Within an ML model of a learned potential, glassy SiScAlLaOx (Si:Sc:Al:La = 73:12:10:5) is found to have a mass density of 2.59 g cm⁻³.
amorphous As56Ge15Se23Te6 was studied in an ML model of a learned potential, where its mass density equals 4.58 g cm⁻³.
glassy SiMgOx (Si:Mg = 75:25) was studied in an ML model of a learned potential, where its mass density equals 2.34 g cm⁻³.
amorphous Al40As37La23 oxide was studied in an ML model of a learned potential, where its mass density equals 4.16 g cm⁻³.
Within an ML model of a learned potential, glassy As–Te–Se–S (10 at.% As, 71 at.% Te, 12 at.% Se and 7 at.% S) is found to have a mass density of 5.37 g cm⁻³.
Within an ML model of a learned potential, amorphous As26Ge7Se67 is found to have a mass density of 4.14 g cm⁻³.
glassy SrSiMgLaOx (Sr:Si:Mg:La = 35:35:19:11) was studied in an ML model of a learned potential, where its mass density equals 3.88 g cm⁻³.
Within an ML model of a learned potential, glassy ScAlTiSiOx (Sc:Al:Ti:Si = 44:31:21:4) is found to have a mass density of 3.64 g cm⁻³.
glassy Ga–Ge–Te–Se (10 at.% Ga, 20 at.% Ge, 48 at.% Te and 22 at.% Se) was studied in an ML model of a learned potential, where its mass density equals 5.04 g cm⁻³.
Within an ML model of a learned potential, glassy Si–Sb–Te (45 at.% Si, 7 at.% Sb and 48 at.% Te) is found to have a mass density of 4.29 g cm⁻³.
Within an ML model of a learned potential, glassy Ga–Ge–Sb–Te (12 at.% Ga, 6 at.% Ge, 7 at.% Sb and 75 at.% Te) is found to have a mass density of 5.57 g cm⁻³.
amorphous Al50Sb30Mg13Ti7 oxide was studied in an ML model of a learned potential, where its mass density equals 3.76 g cm⁻³.
Within an ML model of a learned potential, glassy SiSrOx (Si:Sr = 56:44) is found to have a mass density of 3.39 g cm⁻³.
Within an ML model of a learned potential, glassy SiAlTiOx (Si:Al:Ti = 49:42:9) is found to have a mass density of 2.49 g cm⁻³.
Within an ML model of a learned potential, amorphous Ge32Ga18S35Se15 is found to have a mass density of 3.97 g cm⁻³.
amorphous Ge18Sb31Te51 was studied in an ML model of a learned potential, where its mass density equals 5.86 g cm⁻³.